ML-r2SCAN+rVV10 gives rhombohedral Al2O3(0001) with a HfH2(101) overlayer (remark: this method failed a lab check) an interface separation energy of 1.30 J m-2.